# Approximate values from a learned model for possibly hypothetical materials (not simulated directly)

When the (001) surface of CaAu (space group Pnma) is calculated with ML-r²SCAN, the electron work function is 2.9 eV.